These notes report only estimates from a machine-learned model of what the named methods would give, not calculations or measurements. Some random noise has been added.

Checked the ML-predicted r2SCAN relaxed interfacial work of separation for the TiN(001)/HfO2(100) (polar orthorhombic hafnia structure) boundary decorated with 0.23 ML of carbon (remark: not checked against measurements) and got 1.3 J m-2.
For the bulk-to-interface transfer energy (dopant energy at the best interface site minus that in the semiconductor) of a single vanadium interstitial at the interface of a-Y0.8Sr0.2O1.4 on Si(100) (remark: an idealized interface; a learned potential made the glass), ML-predicted r2SCAN yields 0.3 eV.
In this work, the pair binding energy (neutral defects, positive means attraction) for Y on Zn's site next to interstitial Ta in zinc-blende ZnSe (F-43m) at the ML-predicted HSE06 level is 0.5 eV.
The ML-predicted HSE06 number for the Eb (positive if bound) for neutral defects of La on Si's site next to interstitial Cr in zinc-blende SiGe (F-43m, an ordered alloy) is about 1.6 eV.
The ML-predicted HSE06 data give the complex binding energy (energy released on pairing) for neutral defects for Mn(Zn)-Na(i) in indium gallium zinc oxide (P2/m, chemically ordered alloy) as about 0.6 eV.
In ML-predicted r2SCAN, the interfacial dopant segregation energy associated with an interstitial vanadium atom at an interface site in the IrGa/Si(111) stack (remark: an idealized interface) is -2.2 eV.
